amorphous Al0.87Ti0.13Ox; ML-r²SCAN (remark: a learned potential made the glass); static dielectric constant: 10.3
P4/mmm TiAl(101) on P-3c1 Mg4Ta2O9(0001); ML-r²SCAN+rVV10 with HSE06 band edges (remark: this method failed a lab check); electron barrier: 1.63 eV
tetragonal GeHgNa2Te4(110) slab (I-4), from the bulk band edges; ML-HSE06; ionization energy: 5.47 eV
GaCo3F12 (P-1), (001) surface; ML-r²SCAN; surface energy: 0.57 J/m2
PtTe contact to 1L BiOBr; ML-r²SCAN+rVV10 with HSE06 band edges (remark: this method failed a lab check); electron barrier: -0.04 eV
amorphous Zn0.38Sn0.35Ga0.27O1.48; ML-r²SCAN (remark: a learned potential made the glass); static dielectric constant: 13.8
BeGeP2 (I-42d), Ir on P's site; ML-r²SCAN with HSE06 band edges (remark: further charges may be stable); transition level above valence band (0/-1): 1.05 eV
amorphous Ba0.55Ni0.45; ML-r²SCAN (remark: a learned potential made the glass); formation energy: -0.06 eV/atom
TbPt2Zn (Fm-3m), (110) surface; ML-r²SCAN; work function: 3.59 eV
GaAs0.6875P0.3125/In0.25Ga0.75P on GaAs(001); ML-HSE06 + spin-orbit coupling (remark: this method failed a lab check); electron barrier from the first layer into the second: 0.08 eV
orthorhombic Cl3HgRb (Pna21); ML-r²SCAN; electronic permittivity: 3.14
α-Pt2Si(100) on a cubic GaP(110) substrate; ML-r²SCAN+rVV10 with HSE06 band edges (remark: this method failed a lab check); electron barrier: 1.23 eV